Estimates for ideal, clean interfaces

| Formula | Theory | Work of separation [J/m²] |
|---|---|---|
| cubic CdS(100) covered by orthorhombic CaZrO3(100) | ML-estimated r2SCAN+rVV10 | 0.72 |